These calculated values have been blurred a little, so none is exact

{"compound": "o-HfO2", "space_group": "Pca2_1", "system": "titanium-aluminum pair (TiHf–AlHf)", "method": "approximate HSE", "remark": "Al_Hf–Ti_Hf(-8) may not be converged; some electrons of Al_Hf–Ti_Hf(-8) may be the host's own", "binding energy of the complex (positive means attraction) for EF at the CBM [eV]": 0.39}